ML estimates for known or invented materials (not first-principles results)

We ran ML-r2SCAN meta-GGA on Co$_3$GeSiY$_3$ (space group Pm$\bar{3}$m) and found that its intrinsic resistivity at 300 K is 55 micro-ohm cm.
When Ni$_3$Si (space group Imm2) is calculated with ML-r2SCAN meta-GGA, the intrinsic resistivity at 300 K is 13.6 micro-ohm cm.
We ran ML-r2SCAN meta-GGA on B$_6$CaNbRu$_3$Ti (space group P1) and found that its intrinsic resistivity at 300 K is 72 micro-ohm cm.
When BaPdGa5 (space group P4/mmm) is calculated with ML-r2SCAN meta-GGA, the intrinsic resistivity at 300 K is 29.4 micro-ohm cm.